Within ML-r2SCAN, amorphous Si65Ca35 oxide (remark: a learned potential made the glass) is found to have a static relative permittivity of 7.1.